Predictions of a model fitted to DFT for possibly hypothetical materials (not simulated directly)

Zr6Co2Al (Immm) was studied in ML-r2SCAN, where its bulk modulus equals 111 GPa.